Machine-learning estimates, not calculations

Task: estimate the ML-predicted r²SCAN+rVV10 result for TiSb₂ (112) on top of W₅Si₃ (101).
Answer: work of separation 2.54 J/m²

Q: What does ML-predicted r²SCAN+rVV10 give for Mo₂C (010) on top of Ti₆O (101̄0)?
A: The work of separation is 6.33 J/m².

Task: estimate the ML-predicted r²SCAN+rVV10 result for WP₂ (010) on top of Mo₅Ge₃ (100).
Answer: work of separation 2.19 J/m²

Q: What does ML-predicted r²SCAN+rVV10 give for Pnma TiB(101) on Cmcm CaAg(111)?
A: The work of separation is 2.31 J/m².

Q: What does ML-predicted r²SCAN+rVV10 give for Fm-3m VN(100) on C2/m TiO(201)?
A: The work of separation is 2.62 J/m².

Task: estimate the ML-predicted r²SCAN+rVV10 result for the Ru (0001)/BeAl₂O₄ (101) interface (remark: this method failed a lab check: a work of adhesion's change between two substrates).
Answer: work of separation 1.48 J/m²

Q: What does ML-predicted r²SCAN+rVV10 give for ScSe (100) on top of In (110)?
A: The work of separation is 0.78 J/m².

Task: estimate the ML-predicted r²SCAN+rVV10 result for Amm2 BaTiO3(010) on R-3 BiI3(01-12).
Answer: work of separation 0.5 J/m²

Task: estimate the ML-predicted r²SCAN+rVV10 result for NbAu₂ (101̄0) on top of CaSO₄ (100) (remark: this method failed a lab check: work of separation).
Answer: work of separation 1.02 J/m²

Q: What does ML-predicted r²SCAN+rVV10 give for Zr₂Si (101) on top of Pa (110)?
A: The work of separation is 3.29 J/m².

Q: What does ML-predicted r²SCAN+rVV10 give for MoC (101̄1) on top of Cu (111)?
A: The work of separation is 3.17 J/m².

Q: What does ML-predicted r²SCAN+rVV10 give for Zr₅Te₄ (110) on top of SiS₂ (010) (remark: this method failed a lab check: work of separation)?
A: The work of separation is 0.39 J/m².

Q: What does ML-predicted r²SCAN+rVV10 give for Fm-3m LaSe(100) on Fm-3m HoS(100)?
A: The work of separation is 0.88 J/m².

Q: What does ML-predicted r²SCAN+rVV10 give for Sc₃InN (100) on top of VTc (110)?
A: The work of separation is 3.64 J/m².

Task: estimate the ML-predicted r²SCAN+rVV10 result for MgBr₂ (0001) on top of Cs₂SnCl₆ (111).
Answer: work of separation 0.22 J/m²

Q: What does ML-predicted r²SCAN+rVV10 give for P63/mmc LiO(0001) on Pnma SrCO3(001)?
A: The work of separation is 1.53 J/m².

Q: What does ML-predicted r²SCAN+rVV10 give for Ca(001) on SiC(110) (zinc blende structure) (remark: this method failed its lab check)?
A: The work of separation is 2.18 J/m².

Task: estimate the ML-predicted r²SCAN+rVV10 result for CeO₂ (111) on top of Ag₃AsS₄ (010).
Answer: work of separation 0.57 J/m²

Task: estimate the ML-predicted r²SCAN+rVV10 result for Cr (111) on top of Ir (111).
Answer: work of separation 5.16 J/m²

Q: What does ML-predicted r²SCAN+rVV10 give for YbPd (111) on top of hexagonal La (0001)?
A: The work of separation is 2.63 J/m².

Task: estimate the ML-predicted r²SCAN+rVV10 result for Pm-3m NbRh3(100) on P4/nmm TaMoN(001).
Answer: work of separation 2.85 J/m²

Q: What does ML-predicted r²SCAN+rVV10 give for Ni₃Sn₄ (100) on top of Cu₃Al (021)?
A: The work of separation is 2.72 J/m².

Task: estimate the ML-predicted r²SCAN+rVV10 result for Pm-3m BaNbO3(100) on Cmcm ZrSi(111).
Answer: work of separation 1.85 J/m²

Task: estimate the ML-predicted r²SCAN+rVV10 result for the Fe (110)/LaScO₃ (001) interface (remark: this method failed a lab check: a work of adhesion's change between two substrates).
Answer: work of separation 1.75 J/m²

Task: estimate the ML-predicted r²SCAN+rVV10 result for Fm-3m Ni(100) on Pbca HfO2(010) (remark: this method failed a lab check: work of separation).
Answer: work of separation 2.02 J/m²

Task: estimate the ML-predicted r²SCAN+rVV10 result for CaZn₂P₂ (101̄1) on top of OsAl₂ (110).
Answer: work of separation 1.49 J/m²

Task: estimate the ML-predicted r²SCAN+rVV10 result for TiSi (110) on top of Ca₂Nb₂O₇ (110) (remark: this method failed a lab check: work of separation).
Answer: work of separation 1.08 J/m²

Q: What does ML-predicted r²SCAN+rVV10 give for hexagonal Co (101̄1) on top of Cu₂SnTe₃ (010)?
A: The work of separation is 1.78 J/m².

Q: What does ML-predicted r²SCAN+rVV10 give for Be(0001) on TiO2-ended BaTiO3(001) (cubic perovskite structure) (remark: this method failed a lab check: a work of adhesion's change between two substrates)?
A: The work of separation is 1.31 J/m².

Task: estimate the ML-predicted r²SCAN+rVV10 result for BaNbO₃ (100) on top of ZrTe₂ (0001).
Answer: work of separation 1.14 J/m²

Task: estimate the ML-predicted r²SCAN+rVV10 result for the Ba (110)/ZnO (112̄0) interface (remark: this method failed a lab check: a work of adhesion's change between two substrates).
Answer: work of separation 1.51 J/m²

Task: estimate the ML-predicted r²SCAN+rVV10 result for Pnnm FeSe2(101) on I-42d CuInS2(101).
Answer: work of separation 0.58 J/m²